Output of a DFT surrogate for materials that may not exist:

Task: estimate the ML-DFT (r2SCAN) result for Bi1 Co2 Nb2 Sb1 (space group I-42d).
Answer: hole mass 0.98 m_e